ML estimates for possibly hypothetical materials.

compound & space group & theory & free-carrier plasma frequency [eV] \\
\hline
ordered Mg$_{0.5}$Zn$_{0.5}$Ga & Pnma, no. 62 & ML-DFT (r2SCAN) & 5.21 \\
Ag$_{7}$Ga$_{9}$Al$_{17}$Y$_{2}$Ca$_{4}$ & R3, no. 146 & ML-DFT (r2SCAN) & 3.10 \\
La2ZrAl4Cu5Ni6 & Pmma & ML-DFT (r2SCAN) & 3.17 \\
Au$_{6}$PtNi$_{3}$Tc$_{4}$Co$_{2}$ & Cmcm, no. 63 & ML-DFT (r2SCAN) & 3.42 \\
Nb3AlC & Cmcm & ML-DFT (r2SCAN) & 3.31 \\
AuCoLa$_{2}$ & Amm2, no. 38 & ML-DFT (r2SCAN) & 2.78 \\
Pt$_{2}$CoSe$_{4}$ & Imma, no. 74 & ML-DFT (r2SCAN) & 2.86 \\
Bi$_{2}$Zr$_{5}$Sb & I222, no. 23 & ML-DFT (r2SCAN) & 2.25 \\
V$_{2}$Ti$_{4}$C$_{5}$ & C2/m, no. 12 & ML-DFT (r2SCAN) & 3.16 \\
BaRhSn & P21/c & ML-DFT (r2SCAN) & 1.94 \\
Pd$_{12}$Ti$_{3}$Ta & P4/mmm, no. 123 & ML-DFT (r2SCAN) & 2.42 \\
Y2MgAg5 & I4/mmm & ML-DFT (r2SCAN) & 4.49 \\
NiCu$_{3}$Zn$_{8}$Al$_{24}$ & P$\bar{3}$m1, no. 164 & ML-DFT (r2SCAN) & 5.32 \\
HfBSb & P4/nmm & ML-DFT (r2SCAN) & 5.15 \\
Mn$_{9}$Fe$_{3}$Si$_{16}$Pt$_{6}$W$_{4}$Au$_{2}$ & Imm2, no. 44 & ML-DFT (r2SCAN) & 1.68 \\
Gd2CoSn6 & Cmmm & ML-DFT (r2SCAN) & 3.61 \\